Machine-learning estimates, not calculations

{"compound": "polar orthorhombic HfO2", "space_group": "Pca2_1", "system": "Na_i–Lu_Hf complex", "method": "ML-predicted HSE06", "remark": "shallow levels aren't counted", "(+1/0) thermodynamic transition level above the valence band edge [eV]": 0.42}